Calculated results with some random noise added

* silicon, C atom occupying a Si site beside substitutional Au on the Si sublattice: approximate HSE06 binding energy when E_F lies at the valence band's top 0.68 eV
* litharge-type SnO, nearest-neighbor pair of an Y_Sn substitution and a F atom occupying an O site: approximate HSE06 (remark: F_O–Y_Sn(+2) has rearranged away from the named sites) defect-pair binding energy for F_O(+1) + Y_Sn(+1) → F_O–Y_Sn(+2) 0.49 eV
* β-Ga2O3, complex of nitrogen substituting for oxygen and tin substituting for gallium: approximate HSE06 charge-neutral pair binding energy 2.43 eV
* bulk hexagonal BN, nearest-neighbor pair of an extra, interstitial H atom and O at a N site: approximate HSE06 binding energy for O_N(+1) + H_i(-1) → O_N–H_i(0) 2.07 eV
* cuprite Cu2O, Na_Cu substitution paired with Na at a Cu site: approximate HSE06 energy lowering upon pairing, Na_Cu(0) + Na_Cu(0) → Na_Cu–Na_Cu(0) -0.16 eV
* 3C-SiC (space group F-43m), C on Si's site next to P on Si's site: approximate HSE06 neutral complex dissociation energy -0.15 eV
* SiGe, ordered as zinc blende (the real alloy is random), complex of a vacancy on the Si site and an O interstitial: approximate HSE06 (remark: v_Si–O_i(0) can rearrange into a lower defect) binding energy of the neutral pair 1.13 eV
* m-ZrO2, O atom at an interstitial site beside interstitial H: approximate HSE06 neutral complex dissociation energy 2.63 eV
* α-quartz SiO2, 1NN complex of substitutional Al on the Si site with the O monovacancy: approximate HSE06 binding energy in the neutral charge state 2.57 eV
* wurtzite AlN, nearest-neighbor pair of an O atom occupying a N site and a Li_Al substitution: approximate HSE06 binding energy with the Fermi level at the conduction band's bottom 1.12 eV
* monoclinic HfO2, N atom at an interstitial site next to a N atom at an interstitial site: approximate HSE06 (remark: N_i–N_i(+6) may not be converged; N_i can rearrange into a lower defect) binding energy (attraction positive) for N_i(+3) + N_i(+3) → N_i–N_i(+6) -1.35 eV
* hafnon (HfSiO4), complex of P occupying one Si site and substitutional Y on the Hf site at nearest-neighbour separation: approximate HSE06 charge-neutral pair binding energy 6.7 eV